{"compound": "Sr5(BO3)3Cl", "space_group": "C2221", "method": "ML-r²SCAN", "electronic dielectric constant": 2.88}
{"compound": "In2Hg5S2O6", "space_group": "P3", "method": "ML-r²SCAN", "electronic contribution to the dielectric constant from r2SCAN": 6.18}